tetragonal MgSiP2 (space group I-42d, #122) (temperature: 300) was studied in ML-r2SCAN+D4, where its isotropic average of the lattice thermal conductivity tensor at 300 K without isotopic disorder (phonon Boltzmann equation, r2SCAN meta-GGA) equals 27.2 W/m-K.
Within ML-r²SCAN, Ga3SiCN3 (space group P3m1) is found to have an isotropic average of the lattice thermal conductivity tensor at 300 K without isotopic disorder (phonon Boltzmann equation, r2SCAN meta-GGA) of 173 W/m-K.
monoclinic Mg7Ge7B6As7P8 (space group Cc, #9) (at T = 300 K) was studied in ML-r²SCAN, where its k_L (no isotope scattering) equals 8.1 W/m-K.
triclinic Bi23Ge2SbO40 (space group P1, #1) (temperature: 300) was studied in ML-r²SCAN, where its isotropic average of the lattice thermal conductivity tensor at 300 K without isotopic disorder (phonon Boltzmann equation, r2SCAN meta-GGA) equals 0.83 W/m-K.
Within ML-r²SCAN, monoclinic Sr4TaCo4Se4O4F5 (space group Pm, #6) (at T = 300 K) is found to have a k_L (no isotope scattering) of 1.94 W/m-K.
Within ML-r²SCAN, orthorhombic potassium nickel phosphide K2NiP2 (space group Cmcm, #63) is found to have an isotropic average of the lattice thermal conductivity tensor at 300 K without isotopic disorder (phonon Boltzmann equation, r2SCAN meta-GGA) of 1.51 W/m-K.
rhombohedral potassium silver plutonium oxide K2AgPu3O12 (space group R-3m, #166) (at T = 300 K) was studied in ML-r2SCAN+U, where its k_L (no isotope scattering) equals 1.47 W/m-K.
monoclinic francium magnesium tin phosphide Fr2Mg3SnP4 (space group Cm, #8) was studied in ML-r2SCAN+rVV10, where its isotropic average of the lattice thermal conductivity tensor at 300 K without isotopic disorder (phonon Boltzmann equation, r2SCAN meta-GGA) equals 2.25 W/m-K.
Cs2CoSb2 (space group Pnma) (temperature: 300) was studied in ML-r2SCAN+rVV10, where its isotropic average of the lattice thermal conductivity tensor at 300 K without isotopic disorder (phonon Boltzmann equation, r2SCAN meta-GGA) equals 0.48 W/m-K.
Within ML-r²SCAN, monoclinic barium strontium rhodium oxide BaSr2RhO6 (space group P21/c, #14) (at T = 300 K) is found to have a k_L (no isotope scattering) of 1.57 W/m-K.
orthorhombic cesium lithium indium arsenide Cs2LiInAs2 (space group Ibam, #72) (temperature: 300) was studied in ML-r2SCAN+rVV10, where its isotropic average of the lattice thermal conductivity tensor at 300 K without isotopic disorder (phonon Boltzmann equation, r2SCAN meta-GGA) equals 1.54 W/m-K.
Within ML-r²SCAN, monoclinic cesium thallium platinum oxide Cs2Tl2PtO6 (space group C2/m, #12) (at T = 300 K) is found to have a k_L (no isotope scattering) of 3.3 W/m-K.
Li3CuTe2 (space group P-4m2) (at 300 K) was studied in ML-r2SCAN+rVV10, where its k_L (no isotope scattering) equals 2.72 W/m-K.
tetragonal cesium cadmium antimonide CsCdSb (space group P4/nmm, #129) (at T = 300 K) was studied in ML-r2SCAN+rVV10, where its k_L (no isotope scattering) equals 1.23 W/m-K.
Within ML-r2SCAN+U, cubic Mn3In2Si3O12 (space group Ia-3d, #230) (at T = 300 K) is found to have a k_L (no isotope scattering) of 1.96 W/m-K.
Within ML-r2SCAN+rVV10, cubic tin lanthanum selenide SnLa2Se4 (space group Fd-3m, #227) (at T = 300 K) is found to have a k_L (no isotope scattering) of 1.18 W/m-K.